Surrogate-model predictions

Within ML-HSE06, a complex of substitutional Ge on the Si sublattice and a K atom at an interstitial site in β-Si3N4 is found to have a complex binding energy with E_F at the conduction band's bottom of 0.23 eV.

A nearest-neighbor pair of substitutional S on the C sublattice and a Mo atom occupying a Si site in 3C-SiC was studied in ML-HSE06 (remark: shallow levels aren't counted), where its position of the +2/+1 level above the VBM equals 1.94 eV.

Within ML-estimated HSE06, one Mo atom in place of a host Hf atom paired with the N_O substitutional defect at nearest-neighbour distance in HfSiO4 (I41/amd) is found to have a binding energy of the complex formed via Mo_Hf(-2) + N_O(-1) → Mo_Hf–N_O(-3) of -0.46 eV.

Within surrogate r2SCAN, interstitial iron diffusion in LaAlO3 (R-3c) (rhombohedral, charge +3) is found to have a migration enthalpy of 2.04 eV.

Re at a site normally held by Ga directly beside the P vacancy in zinc-blende GaP was studied in surrogate HSE06 (remark: shallow levels aren't counted), where its position of the +1/0 level above the VBM equals 0.82 eV.

Within ML-predicted HSE06, Se in place of one F atom beside S on the F site in fluorite CaF2 is found to have a binding energy, neutral complex from neutral partners of 2.33 eV.

Within surrogate HSE06, Te on the O sublattice with Na at an interstitial site as its nearest neighbour in α-quartz SiO2 is found to have an energy released by the reaction Te_O(+2) + Na_i(+1) → Te_O–Na_i(+3) of -1.33 eV.

A V_O vacancy next to a N atom at an interstitial site in polar orthorhombic HfO2 was studied in surrogate HSE06, where its fixed-charge binding energy (q = +3) equals 0.69 eV.

A H_i interstitial beside a B atom occupying a Ti site in rutile TiO2 was studied in ML-predicted HSE06, where its neutral complex dissociation energy equals 3.21 eV.

One C atom in place of a host As atom and substitutional K on the Ga site on neighbouring sites in In0.5Ga0.5As, with In and Ga in alternate (001) planes (the real alloy is mostly random) was studied in ML-HSE06 (remark: shallow levels aren't counted), where its ε(0/-1) − E_V equals 0.18 eV.

Within ML-estimated r2SCAN, interstitial Zr atoms, q = +2 in zinc-blende GaSb is found to have a kinetic barrier to long-range diffusion of 1.45 eV.

The C_O-La_Si complex in zircon (ZrSiO4) was studied in estimated HSE06 (remark: shallow levels aren't counted), where its energy of the +1/0 transition above the valence band top equals 3.64 eV.

B atom at an interstitial site carrying total charge -2 in C (Fd-3m) (diamond-cubic) was studied in surrogate HSE06, where its long-range migration barrier equals 2.59 eV.

The Na_i defect next to an extra C atom between lattice sites in wurtzite AlN was studied in ML-HSE06 (remark: shallow levels aren't counted), where its position of the +1/0 level above the VBM equals 2.93 eV.

The 1NN complex of a single H interstitial with substitutional Al on the Ce site in ceria (CeO2) was studied in estimated HSE06, where its binding energy (positive if they attract) (between neutral defects) equals 3.35 eV.

Within ML-HSE06, C on O's site next to a vacancy of Ge in rutile GeO2 (P42/mnm) is found to have a pair binding energy at total charge -4 of 0.7 eV.

The Hf_Cu-P_Cu pair in cuprite Cu2O was studied in estimated HSE06, where its pair binding energy at total charge +1 equals 0.51 eV.

The nearest-neighbour pair of Mn on the Sr sublattice and Fe substituting for Ti in tetragonal SrTiO3 was studied in surrogate HSE06, where its energy released by the reaction Fe_Ti(-1) + Mn_Sr(-1) → Fe_Ti–Mn_Sr(-2) equals 0 eV.

An interstitial Na atom with Te occupying one O site as its nearest neighbour in beta-Ga2O3 (C2/m) was studied in ML-HSE06 (remark: shallow levels aren't counted), where its distance of the +5/+3 level below the conduction band equals 3.58 eV.

A complex of the La_Ga substitutional defect and the Mg_Ga substitutional defect at nearest-neighbour separation in InGaZnO4 (P2/m) (an ordered alloy) was studied in estimated HSE06, where its complex binding energy, La_Ga(+1) + Mg_Ga(0) → La_Ga–Mg_Ga(+1) equals 0.53 eV.

Within surrogate HSE06, the Nb_La-Ni_i complex in hexagonal La2O3 is found to have a binding energy for Nb_La(0) + Ni_i(0) → Nb_La–Ni_i(0) of 0.74 eV.

The nearest-neighbour pair of O on the N sublattice and the Al_B substitutional defect in cubic BN was studied in ML-HSE06, where its binding energy for all-neutral constituents equals 0.92 eV.

Within ML-estimated HSE06, a single F atom replacing O immediately neighbouring one Si atom in place of a host Sn atom in rutile SnO2 (P42/mnm) is found to have a binding energy associated with F_O(+1) + Si_Sn(+1) → F_O–Si_Sn(+2) of 0.06 eV.

One Ca atom in place of a host W atom immediately neighbouring one Li atom in an interstitial position in bulk 2H-WS2 was studied in ML-HSE06 (remark: shallow levels aren't counted), where its location of ε(0/-1) above the valence band edge equals 0.16 eV.

A complex of W substituting for Ga and a single Cd atom replacing Ga at nearest-neighbour separation in wurtzite GaN was studied in ML-HSE06, where its pair binding energy at total charge +2 equals 1.47 eV.

Within estimated HSE06, substitutional In on the Zr site in the first coordination shell of the Ti-on-Zr substitution in HfZrO4 (Pc) (an ordered alloy) (remark: shallow levels aren't counted) is found to have a ε(-2/-3) referenced to the valence band edge of 5.3 eV.

Within ML-estimated HSE06, the Mg_Y substitutional defect in the first coordination shell of the As_Y substitutional defect in bixbyite Y2O3 is found to have a defect-pair binding energy for As_Y(+2) + Mg_Y(0) → As_Y–Mg_Y(+2) of 0.69 eV.

The +1 state of interstitially diffusing Co in AlAs (F-43m) (zinc-blende) was studied in ML-predicted HSE06, where its diffusion barrier equals 0.63 eV.

I in interstitial configuration [+1] in Ge (Fd-3m) (diamond-cubic) was studied in estimated r2SCAN, where its migration barrier equals 1.64 eV.

Substitutional Nb on the Zn sublattice diffusing with a Zn vacancy, q = -1 in ZnS (zinc-blende) was studied in estimated HSE06, where its diffusion barrier equals 1.75 eV.

Hf interstitial in charge state +1 in zinc-blende ZnSe was studied in estimated r2SCAN, where its rate-limiting migration barrier equals 1.33 eV.

The +2 state of mobile interstitial Mo in ZnTe (F-43m) (zinc-blende) was studied in surrogate r2SCAN, where its kinetic barrier to long-range diffusion equals 1.04 eV.